Machine-learning estimates, not calculations

compound; functional; remark; result
Fd-3m LaNi2(100) on Pm-3m ZrRu(100); ML-r2SCAN+rVV10; -; separation work 3.53 J/m²
Co2FeAl(100) on YZn(100); ML-r2SCAN+rVV10; -; separation work 3.62 J/m²
LiC(011) on NaI(100); ML-r2SCAN+rVV10; -; separation work 0.27 J/m²
Cd(0001) on YB2(10-10); ML-r2SCAN+rVV10; -; separation work 1.94 J/m²
Tc(0001) on Pm(0001); ML-r2SCAN+rVV10; -; separation work 3.5 J/m²
Cmcm BaPd(010) on C2/c LuNbO4(010); ML-r2SCAN+rVV10; this method failed a lab check: work of separation; separation work 0.66 J/m²
YbSi2(11-20) on ZrC(100); ML-r2SCAN+rVV10; -; separation work 1.66 J/m²
MoC(10-10) on Bi3Se4(0001); ML-r2SCAN+rVV10; -; separation work 0.92 J/m²
LaGaO3(120)/Ru(0001) interface; ML-r2SCAN+rVV10; this method failed a lab check: a work of adhesion's change between two substrates; ideal work of separation (W_sep) 1.71 J/m²
SrS2(100) on CaZn2As2(10-11); ML-r2SCAN+rVV10; -; separation work 0.66 J/m²
HoMg(110) on Dy2O3(110); ML-r2SCAN+rVV10; this method failed a lab check: work of separation; separation work 1.97 J/m²
Pm-3m PbTiO3(100) on I4/mmm Th2N2Te(102); ML-r2SCAN+rVV10; -; separation work 1.99 J/m²
PrCd(110) on CaSe(100); ML-r2SCAN+rVV10; this method failed a lab check: work of separation; separation work 0.69 J/m²
Re(10-10) on LaN(100); ML-r2SCAN+rVV10; this method failed a lab check: work of separation; separation work 2.39 J/m²
Fm-3m Au(100) on R-3m CuAlO2(01-12); ML-r2SCAN+rVV10; this method failed a lab check: work of separation; separation work 1.05 J/m²
MoSi2(101)/Ir(111) interface; ML-r2SCAN+rVV10; this method has passed no lab check, and failed one on pairs that react; ideal work of separation (W_sep) 4.46 J/m²
P63/mmc Nb2GaC(0001) on Pnnm RuP2(101); ML-r2SCAN+rVV10; this method failed a lab check: work of separation; separation work 4.61 J/m²
Pm-3m KMgF3(110) on P-4m2 Ga2AsP(112) [zincblende (110)]; ML-r2SCAN+rVV10; -; separation work 0.82 J/m²
AuSn4(110) on ZrN(100); ML-r2SCAN+rVV10; -; separation work 1.33 J/m²
Fm-3m CaS(100) on P21/m HfSe3(101); ML-r2SCAN+rVV10; -; separation work 0.3 J/m²
ZnGeO3(0001) on Bi2Se3(0001); ML-r2SCAN+rVV10; -; separation work 0.45 J/m²
Pbam Ti9Se2(010) on F-43m GaN(110); ML-r2SCAN+rVV10; this method failed a lab check: work of separation; separation work 2.2 J/m²
P4/mmm NbRu(110) on Cmcm BaPdS2(010); ML-r2SCAN+rVV10; this method failed a lab check: work of separation; separation work 2.34 J/m²
LaZn5(10-10) on KYS2(10-14); ML-r2SCAN+rVV10; this method failed a lab check: work of separation; separation work 0.95 J/m²
Pm-3m LiTl(100) on P4/nmm HfSiS(001); ML-r2SCAN+rVV10; -; separation work 1.08 J/m²
Pnnm CrB4(101) on C2/c NdB3O6(10-1); ML-r2SCAN+rVV10; this method failed a lab check: work of separation; separation work 0.91 J/m²
Hf5Al3N(10-11) on Fe(110); ML-r2SCAN+rVV10; -; separation work 3.54 J/m²
PdTe(10-10) on Li3NbO4(110); ML-r2SCAN+rVV10; this method failed a lab check: work of separation; separation work 0.34 J/m²
Pm-3m YPt3(110) on Fm-3m Ni(111); ML-r2SCAN+rVV10; -; separation work 3.94 J/m²
Fe3Al2Si3(001) on KBr(100); ML-r2SCAN+rVV10; -; separation work 0.53 J/m²
Sr2In2O5(100) on NiO(100); ML-r2SCAN+rVV10; -; separation work 1.25 J/m²
Pm-3m TmIn3(110) on Fm-3m Pt(110); ML-r2SCAN+rVV10; -; separation work 4.26 J/m²